None of the values below was calculated or measured; each is a machine-learned estimate of what the named method would yield. Some random noise has been added.

At the ML-HSE06 level, the neutral complex binding energy for crystalline InGaZnO4, with Ga and Zn ordered in rows in which a vacancy left by a missing Ga atom has captured the Co_i defect is about 7.03 eV.
The ML-HSE06 prediction for the sequential binding energy (energy with which the preformed neutral cluster holds one further neutral interstitial) of a single Fe interstitial attached to a vacancy whose nearest neighbours include three Se in germanium is 2.05 eV.
For Al3Sc(111) deposited over a sheet density of 6.7e14 O atoms per cm² on C54-type TiSi2(111) (remark: this method has passed no lab check, and failed one on pairs that react), ML-r2SCAN+rVV10 gives the work of separation (relaxed separated slabs minus the joined interface, per unit area, with the impurity on its preferred side) as 0.90 J/m².
Checked the ML-HSE06 pair stabilization energy (energy saved by combining two neutral defects into a neutral complex) for the nearest-neighbour configuration of a single W atom replacing Si and a single Ba atom replacing Si in silicon and got 2.1 eV.
Estimated work of adhesion (energy per area to part the interface into relaxed surfaces, leaving the impurity where the energy is lower) for the Pt(111)/Li2O(111) (antifluorite structure) stack with 7.9e14 atoms/cm² of Cl between the layers (remark: not checked against measurements) (ML-r2SCAN): about 0.4 J/m2.
For a layer of Ir(111) on a substrate of rutile-type TiO2(101) with 11.0 atoms/nm² of S sandwiched between them (remark: not checked against measurements), the work of separation expected from ML-r2SCAN is 0.1 J/m2.
The ML-r2SCAN data give the best-site segregation energy (interface minus semiconductor interior) for the Cl interstitial at the Li/SiGe(110) interface (remark: an idealized interface) as -4.66 eV.
We report the ML-HSE06 neutral-pair binding energy (positive when the pair is more stable than its separate neutral parts) for a defect pair in rutile TiO2 with the Na interstitial next to Ni occupying one Ti site as 3.2 eV.
For the segregation energy (energy change on moving the dopant from inside the semiconductor to its most stable interface site) of a substitutional Zn atom at the interface that Ge(001) forms with NiSi (remark: an idealized interface), ML-r2SCAN yields -1.0 eV.
The table lists the ML-r2SCAN bulk-to-interface segregation energy for one H atom in an interstitial position sitting between the CoSi film and the Si(111) surface (remark: an idealized interface) as -1.24 eV.
The value we adopt for the ML-r2SCAN+rVV10 relaxed work of separation of rock salt-type VN(110) coated with Cr(110), with an amount of O equivalent to 0.17 ML at the boundary (remark: this method has passed no lab check, and failed one on pairs that react) is 3.25 J/m2.
Within ML-r2SCAN, the work of separation (relaxed separated slabs minus the joined interface, per unit area, with the impurity on its preferred side) for the Cu(111)/paratellurite-type TeO2(101) boundary decorated with S at a dose of 1.2e15 cm^-2 (remark: not checked against measurements) comes to 0.1 J/m2.
Our ML-HSE06 estimate of the pair binding energy (energy of the isolated neutral defects minus that of the neutral pair) for the Ba-on-Ge substitution next to the F_i defect in germanium is about 1.5 eV.
With exchange and correlation described by ML-r2SCAN, the best-site segregation energy (interface minus semiconductor interior) for one As atom in place of a host Si atom where ScNi meets Si(001) (remark: an idealized interface) is -1.7 eV.
